In place of calculations or measurements, all entries below give a machine-learned model's estimate of what the named method would yield. Some random noise has been added.

For the C_i-Hf_i complex in alpha-quartz silica, we find the ML-DFT-HSE06 binding energy for neutral defects (positive if bound) to be 4.5 eV.
Within the ML-DFT-HSE06 approximation, the complex binding energy (neutral pair from neutral constituents, positive if bound) for a defect pair of a Ba atom occupying a Ge lattice site and an interstitial Zr atom in α-quartz GeO₂ (P3₁21) takes the value 7.9 eV.
With the ML-DFT-HSE06 functional, the pairing energy (neutral pair from neutral constituents, positive if bound) for a substitutional hydrogen impurity at the sulfur site neighboring a substitutional zinc impurity at the molybdenum site in 2H-MoS₂ (P6₃/mmc) works out to 1.47 eV.
The binding energy (positive if they attract) (between neutral defects) that ML-DFT-HSE06 assigns to the Mn-Ni pair (Mn_{i}–Ni_{i}) in tetragonal strontium titanate is 0.8 eV.
In the ML-DFT-HSE06 description of a vacancy of Si next to vanadium on Zr's site in ZrSiO4 (I41/amd), the E$_{bind}$ (neutral defects, energy released on pairing) is 5.2 eV.
With exchange and correlation described by ML-DFT-HSE06, the complex binding energy (positive = bound) for neutral pair from neutral constituents for Bi on Zn's site next to interstitial vanadium in wurtzite ZnO (P63mc) is 0.9 eV.
Result for Cd substituting for Y adjacent to H substituting for O (Cd_{Y}–H_{O}) in cubic yttria (Ia-3, #206), ML-DFT-HSE06 level, complex binding energy for neutral defects (positive if bound): 1.4 eV.
When a defect pair of silicon at the calcium position and chromium at the calcium position in calcium fluoride (CaF₂) (Fm3̄m) is treated with ML-DFT-HSE06, the binding energy of the complex (neutral pair from neutral constituents, positive if bound) is -0.44 eV.
Checked the ML-DFT-HSE06 binding energy Eb (neutral defects, positive = bound) for F on O's site next to Na on Ge's site in rutile GeO2 (P42/mnm) and got about 4.4 eV.
Note on the (Pd_i + V_As) complex in zinc-blende AlAs: binding energy E_b (neutral pair from neutral constituents, isolated defects minus complex) with ML-DFT-HSE06 is 3.2 eV.
